Estimates for ideal, clean interfaces

Q: What does ML-predicted r2SCAN+rVV10 give for Ho(10-10)/Ti4O5(100)?
A: The W_sep is 2.9 J/m2.

Q: What does ML-predicted r2SCAN+rVV10 give for Zr(10-10)/HfSi(110)?
A: The W_sep is 3.39 J/m2.

Q: What does ML-predicted r2SCAN+rVV10 give for W5Si3(100)/ScSi(010)?
A: The W_sep is 2.26 J/m2.

Q: What does ML-predicted r2SCAN+rVV10 give for PdHg(101)/Ti2N(110)?
A: The W_sep is 3.33 J/m2.

Q: What does ML-predicted r2SCAN+rVV10 give for Ti2O(10-10)/NdBO3(011) (remark: this method failed a lab check: work of separation)?
A: The W_sep is 2.26 J/m2.

Task: estimate the ML-predicted r2SCAN+rVV10 result for Hf(0001) deposited on PdSi(111) (remark: this method has passed no lab check, and failed one on pairs that react).
Answer: W_sep 3.98 J/m2

Q: What does ML-predicted r2SCAN+rVV10 give for MnPt(110)/Ti2AlN(0001)?
A: The W_sep is 4.7 J/m2.

Q: What does ML-predicted r2SCAN+rVV10 give for Nb(111)/ScF3(110) (remark: this method failed a lab check: work of separation)?
A: The W_sep is 1.23 J/m2.

Q: What does ML-predicted r2SCAN+rVV10 give for ScPt(110)/Zr2Si(211)?
A: The W_sep is 2.94 J/m2.

Q: What does ML-predicted r2SCAN+rVV10 give for Hf3Si2(111)/Ti2AlC(0001)?
A: The W_sep is 3.8 J/m2.

Q: What does ML-predicted r2SCAN+rVV10 give for Cmcm Nb2B3(010) on P-3m1 Pd3P2S8(0001) (remark: this method failed a lab check: work of separation)?
A: The W_sep is 2.29 J/m2.

Task: estimate the ML-predicted r2SCAN+rVV10 result for Ta4N5(001)/RbBr(100) (remark: this method failed a lab check: work of separation).
Answer: W_sep 0.59 J/m2

Q: What does ML-predicted r2SCAN+rVV10 give for Fm-3m Co2MnGa(110) on P42/mnm MnF2(110) (remark: this method failed a lab check: work of separation)?
A: The W_sep is 0.92 J/m2.

Q: What does ML-predicted r2SCAN+rVV10 give for FeAl3Si2(001)/ZnAl2Te4(100) (remark: this method failed a lab check: work of separation)?
A: The W_sep is 1.11 J/m2.

Q: What does ML-predicted r2SCAN+rVV10 give for P213 RhSi(111) on Im-3m W(111)?
A: The W_sep is 4.75 J/m2.

Q: What does ML-predicted r2SCAN+rVV10 give for ScRh3(100)/YbHg(110)?
A: The W_sep is 3.32 J/m2.

Q: What does ML-predicted r2SCAN+rVV10 give for Ce(001) deposited on HfSiO4(101) (remark: this method failed a lab check: a work of adhesion's change between two substrates)?
A: The W_sep is 1.92 J/m2.

Task: estimate the ML-predicted r2SCAN+rVV10 result for BaMgF4(010)/ZnV2O6(001).
Answer: W_sep 0.57 J/m2

Q: What does ML-predicted r2SCAN+rVV10 give for Pbcn Mo2C(101) on I4/mmm Pt2Si(101)?
A: The W_sep is 3.4 J/m2.

Q: What does ML-predicted r2SCAN+rVV10 give for ZnPdF6(0001)/Se(10-10)?
A: The W_sep is 0.52 J/m2.

Task: estimate the ML-predicted r2SCAN+rVV10 result for HfGeTe4(010)/MgTe2(110).
Answer: W_sep 0.21 J/m2

Task: estimate the ML-predicted r2SCAN+rVV10 result for Pd(001) deposited on Y2Si2O7(111) (remark: this method failed a lab check: a work of adhesion's change between two substrates).
Answer: W_sep 0.99 J/m2

Q: What does ML-predicted r2SCAN+rVV10 give for Pmn21 Ag3PS4(100) on P-1 HfZrO4(101) [baddeleyite (-101)]?
A: The W_sep is 0.81 J/m2.

Task: estimate the ML-predicted r2SCAN+rVV10 result for Rh(111)/BaI2(100) (remark: this method failed a lab check: work of separation).
Answer: W_sep 0.9 J/m2

Task: estimate the ML-predicted r2SCAN+rVV10 result for Bi4Te3(10-14)/K2S(111).
Answer: W_sep 0.33 J/m2

Task: estimate the ML-predicted r2SCAN+rVV10 result for Pnma PdGe(101) on Fm-3m VH2(111).
Answer: W_sep 1.72 J/m2

Q: What does ML-predicted r2SCAN+rVV10 give for Ge(100)/MgAl2O4(100)?
A: The W_sep is 1.48 J/m2.

Q: What does ML-predicted r2SCAN+rVV10 give for hexagonal Co(0001)/Ti2O3(11-20)?
A: The W_sep is 2.65 J/m2.

Q: What does ML-predicted r2SCAN+rVV10 give for Be(0001) on Ga2O3(010) (β-gallia structure) (remark: this method failed a lab check: a work of adhesion's change between two substrates)?
A: The W_sep is 2.29 J/m2.

Q: What does ML-predicted r2SCAN+rVV10 give for PdCoO2(0001)/Nb3B4(001)?
A: The W_sep is 5.27 J/m2.

Task: estimate the ML-predicted r2SCAN+rVV10 result for P-43m Cu3VS4(100) on I4/mmm Ca4Bi2O(001).
Answer: W_sep 1 J/m2

Task: estimate the ML-predicted r2SCAN+rVV10 result for Ni3Sn4(001)/TaN(11-20) [P-62m].
Answer: W_sep 1.89 J/m2